Estimates for ideal, clean interfaces

Formula & Method & Work of separation [J/m²] \\
\hline
niobium tetratelluride (100)/AuSn(10-11) junction & surrogate r²SCAN+rVV10 & 0.79 \\